Surrogate-model predictions for materials that may not exist (not first-principles results)

Y4Zn2CuB2Au9 (space group Fmmm) | ML-r²SCAN | plasma energy: 3.94 eV
Y3Ni2In2(2 1 0) (space group Pbcm, no. 57) | ML-r²SCAN | surface energy σ: 1.20 J m⁻²
Sr4TiNb3O12 (space group Im-3m, no. 229) | ML-r²SCAN | modulus of elasticity in shear: 100 GPa
amorphous 17.6B2O3-32.9ZrO2-25.9SiO2-23.5TiO2 (mol%) | ML-r²SCAN (remark: a learned potential made the glass) | static k value: 10.8
ZnCrP2WO10 (space group P2, no. 3), P–Zn antisite pair, charge: 0 | ML-r²SCAN | formation energy of a close antisite pair: 3.50 eV
Sr3Zn8Sc(MoO4)8 (space group P3, no. 143) | ML-PBE0 | formation energy from the elements: -2.05 eV per atom
Nb5Si3As3P2Au2(2 1 1) (space group I-42d, no. 122) | ML-r²SCAN | fluorine adsorption energy calculated with the r²SCAN functional: -1.80 eV
Pd2SiO6 (space group Pbcn, no. 60) | ML-HSE | modulus of elasticity in shear: 130 GPa
RaIrF6 (space group P4/mmm, no. 123) | ML-HSE | estimated VBM–CBM gap: 2.20 eV
TiN(001)/Ta2Si(112) (CuAl2 structure) interface | ML-r2SCAN+rVV10 (remark: this method failed a lab check) | ideal work of separation (W_sep): 2.49 J m⁻²
P42/mnm RuO2(101) on Pm-3m HfSn(111), fit 4 | ML-r2SCAN+rVV10 (remark: this method failed a lab check) | separation work: 3.84 J m⁻²
Ba6B41O13 (space group C2), neutral O vacancy, O-rich | ML-r²SCAN | defect formation enthalpy ΔHf: 5.93 eV